Predictions of a model fitted to DFT for real and hypothetical materials (not first-principles results)

Task: estimate the ML-r2SCAN with HSE06 band edges result for a C_O center in Ba2Nb2O7 (Cmc21) (remark: further charges may be stable).
Answer: transition level above valence band (0/-1) 2.87 eV

Q: What does ML-r2SCAN+rVV10 with HSE06 band edges give for a Rb_Te center in Rb2Te3Se4 (Fddd) (remark: further charges may be stable)?
A: The transition level above valence band (0/-1) is 0.46 eV.